Machine-learning estimates, not calculations

Formula & Theory & Remark & Work of separation [J/m²] \\
\hline
Sn(100) on Sc-ended ScB2(11−21) (aluminium diboride structure) & ML-predicted r2SCAN+rVV10 & this method has passed no lab check, and failed one on pairs that react & 1.71 \\